Q: What does ML-DFT-r2SCAN give for As4Rh6Sc (P-6, no. 174)?
A: The cohesive energy of the solid is 5.07 eV atom⁻¹.

Task: estimate the ML-r2SCAN+rVV10 result for CsHC4O4Cl6 (C2/c).
Answer: second-order elastic constant C11 21 GPa

Q: What does ML-r2SCAN+rVV10 and r2SCAN give for CsKCd2In2Se6 (C2/c)?
A: The Fröhlich coupling constant α for holes is 2.95.

Task: estimate the ML-r2SCAN+rVV10 result for BiLa6Se3Sn2 (C2/m, no. 12).
Answer: ρλ 42.2 ×10⁻¹⁶ Ω m²